Estimates for ideal, clean interfaces

Within ML-r2SCAN+rVV10, Pnma Ca2Ge(001) on P-421m BaSe3(001) is found to have a work of separation of 1.89 J/m².
Within ML-r2SCAN+rVV10, P-4m2 InGaAs2(100) [zincblende (110)] on Fm-3m KBr(110) is found to have a work of separation of 0.26 J/m².